Neural-network predictions:

* Zn2Sn2As3P(021) surface (P2221, #17), from the bulk band edges: ML-r²SCAN+rVV10 VBM depth below vacuum 4.99 eV